Machine-learning estimates, not calculations

Task: estimate the ML-r2SCAN+rVV10 result for the YNi2 (110)/TiB2 (10-11) interface.
Answer: work of separation 3.8 J/m2

Q: What does ML-r2SCAN+rVV10 give for NiAl (110) on X2 oxyorthosilicate-structured Y2SiO5 (−111) (remark: this method failed a lab check: a work of adhesion's change between two substrates)?
A: The work of separation is 1.3 J/m2.

Task: estimate the ML-r2SCAN+rVV10 result for Pm-3m YPt3(110) on P-4m2 InGaAs2(112) [zincblende (110)] (remark: this method failed a lab check: work of separation).
Answer: work of separation 3 J/m2

Task: estimate the ML-r2SCAN+rVV10 result for the TaC (100)/As2S3 (010) interface (remark: this method failed a lab check: work of separation).
Answer: work of separation 0.6 J/m2